formula; symmetry; method; energy of formation [eV per atom]
Ca3Mn2Te4; C2/m; ML-r²SCAN; -1.35
Ca3BaSe2S2; Cm; ML-r2SCAN+rVV10; -2.35
Sr2AgSb3Pd2Rh2; P-4m2; ML-r²SCAN; -0.69
Ti4VSi3; C2; ML-r²SCAN; -0.72
ordered Y3Mg0.5Zn0.5; I4/mmm; ML-r²SCAN; -0.08
Sr9Ca3S8O4; C2/c; ML-r2SCAN+rVV10; -2.65
BaMg6B4; P6/mmm; ML-r²SCAN; 0.00
Tb4Ti3O12; R-3; ML-r²SCAN; -3.67
GaTiO3; P-31m; ML-r²SCAN; -2.64
Sc3GaN4; Cmmm; ML-r²SCAN; -1.65
V6CrFe4IrPt4; Cmmm; ML-r²SCAN; -0.35
Au4Al3Ga; R3; ML-r²SCAN; -0.31